Machine-learning estimates, not calculations

According to estimated r2SCAN+rVV10, Pm-3m AuZn(100) on P4/nmm PrOBr(001) (remark: this method failed a lab check: work of separation) has a work of interfacial separation of 0.35 J m-2.
At the estimated r2SCAN+rVV10 level, the LaCuOSe(101) (P4/nmm)/SrTiO$_3$(100) (Pm$\bar{3}$m) interface shows a work of interfacial separation of 1.51 J m-2.
At the estimated r2SCAN+rVV10 level, the Au(111) (Fm$\bar{3}$m)/Ar(100) (Fm$\bar{3}$m) interface (remark: this method failed a lab check: work of separation) shows a work of interfacial separation of 0.23 J m-2.
At the estimated r2SCAN+rVV10 level, the CaZnF$_4$(112) (I4$_1$/a)/YOF(0001) (R$\bar{3}$m) interface shows a work of interfacial separation of 1.24 J m-2.
At the estimated r2SCAN+rVV10 level, Fm-3m LaBi(100) on Fm-3m ZrC(100) shows a work of interfacial separation of 1.53 J m-2.
According to estimated r2SCAN+rVV10, the Yb(111) (Fm$\bar{3}$m)/CoGe(100) (C2/m) interface has a work of interfacial separation of 2.54 J m-2.
At the estimated r2SCAN+rVV10 level, the Ag(001)/Si-terminated Mo$_3$Si(110) interface (remark: this method has passed no lab check, and failed one on pairs that react) shows a work of separation (WoS) of 2.15 J m-2.
At the estimated r2SCAN+rVV10 level, the Be(0001)/rutile-structured TiO$_2$(100) interface (remark: this method failed a lab check: a work of adhesion's change between two substrates) shows a work of separation (WoS) of 1.37 J m-2.
According to estimated r2SCAN+rVV10, the TiB(001) (Pnma)/MgAg(111) (Pm$\bar{3}$m) interface has a work of interfacial separation of 2.49 J m-2.
According to estimated r2SCAN+rVV10, P6/mmm NdGa2(0001) on P42/nmc ZrO2(100) (remark: this method failed a lab check: work of separation) has a work of interfacial separation of 1.77 J m-2.
According to estimated r2SCAN+rVV10, P4/mmm CoPt(001) on P63/mmc Mg(0001) has a work of interfacial separation of 3.49 J m-2.
According to estimated r2SCAN+rVV10, the Ti$_3$Ge(110) (I$\bar{4}$)/YRh$_2$(100) (Fd$\bar{3}$m) interface has a work of interfacial separation of 3.69 J m-2.
At the estimated r2SCAN+rVV10 level, Cmce KO(110) on Fm-3m Mg2Sn(110) shows a work of interfacial separation of 1.08 J m-2.
According to estimated r2SCAN+rVV10, the ZrRu(100) (Pm$\bar{3}$m)/PbTiO$_3$(110) (Pm$\bar{3}$m) interface (remark: this method failed a lab check: work of separation) has a work of interfacial separation of 3.37 J m-2.
At the estimated r2SCAN+rVV10 level, the SrS(100) (Fm$\bar{3}$m)/HfSiO$_4$(110) (I4$_1$/amd) interface shows a work of interfacial separation of 0.48 J m-2.
According to estimated r2SCAN+rVV10, the Zr$_5$Si$_3$(10$\bar{1}$0) (P6$_3$/mcm)/TiSb$_2$(101) (I4/mcm) interface has a work of interfacial separation of 2.9 J m-2.
According to estimated r2SCAN+rVV10, the Ta(100) (Im$\bar{3}$m)/RbLaSe$_2$(0001) (R$\bar{3}$m) interface (remark: this method failed a lab check: work of separation) has a work of interfacial separation of 0.27 J m-2.
At the estimated r2SCAN+rVV10 level, I41md NbAs(001) on I4/m Nb4N5(100) shows a work of interfacial separation of 3.26 J m-2.
At the estimated r2SCAN+rVV10 level, P63mc ZnO(10-10) on P213 RuSi(100) shows a work of interfacial separation of 1.66 J m-2.
At the estimated r2SCAN+rVV10 level, R-3m Sb(0001) on Pm-3n Nb3Pt(111) shows a work of interfacial separation of 2.65 J m-2.
At the estimated r2SCAN+rVV10 level, the NbRu(110) (P4/mmm)/MnIr(110) (P4/mmm) interface shows a work of interfacial separation of 4.8 J m-2.
At the estimated r2SCAN+rVV10 level, the Ir(100) (Fm$\bar{3}$m)/Ag$_2$SiS$_3$(001) (P2$_1$/c) interface (remark: this method failed a lab check: work of separation) shows a work of interfacial separation of 1.7 J m-2.
At the estimated r2SCAN+rVV10 level, the Au(111) (Fm$\bar{3}$m)/TiGa$_3$(101) (I4/mmm) interface shows a work of interfacial separation of 2.64 J m-2.
According to estimated r2SCAN+rVV10, the ScPt(110) (Pm$\bar{3}$m)/Pr$_2$O$_3$(110) (Ia$\bar{3}$) interface (remark: this method failed a lab check: work of separation) has a work of interfacial separation of 1.53 J m-2.
At the estimated r2SCAN+rVV10 level, Fm-3m HoS(100) on Fm-3m KF(100) (remark: this method failed a lab check: work of separation) shows a work of interfacial separation of 0.81 J m-2.
At the estimated r2SCAN+rVV10 level, the YB$_{12}$(110) (Fm$\bar{3}$m)/HfB$_{12}$(110) (Fm$\bar{3}$m) interface shows a work of interfacial separation of 6.52 J m-2.
At the estimated r2SCAN+rVV10 level, the SrTl(110) (Pm$\bar{3}$m)/K$_2$Te(111) (Fm$\bar{3}$m) interface (remark: this method failed a lab check: work of separation) shows a work of interfacial separation of 0.32 J m-2.
According to estimated r2SCAN+rVV10, the TmAu(111) (Pm$\bar{3}$m)/AgScO$_2$(0001) (R$\bar{3}$m) interface (remark: this method failed a lab check: work of separation) has a work of interfacial separation of 3.53 J m-2.
According to estimated r2SCAN+rVV10, the CdS(10$\bar{1}$0) (P6$_3$mc)/AuBr(001) (P4$_2$/ncm) interface has a work of interfacial separation of 0.24 J m-2.
According to estimated r2SCAN+rVV10, the Ac(111) (Fm$\bar{3}$m)/Nb$_5$B$_6$(010) (Cmmm) interface has a work of interfacial separation of 2.89 J m-2.
At the estimated r2SCAN+rVV10 level, I4/mcm Cr5B3(101) on Fm-3m Yb(100) shows a work of interfacial separation of 2.85 J m-2.
At the estimated r2SCAN+rVV10 level, the InBr(010) (Cmcm)/MgF$_2$(100) (P4$_2$/mnm) interface shows a work of interfacial separation of 0.22 J m-2.